{"formula": "Hg6LuNaS8", "sg": "R3m", "xc": "ML-HSE06", "density [g/cm^3]": 6.73}
{"formula": "Hf4Be12In3GaTe16", "sg": "P-43m", "xc": "ML-r2SCAN+rVV10", "density-of-states mass of conduction electrons [m₀]": 1.20}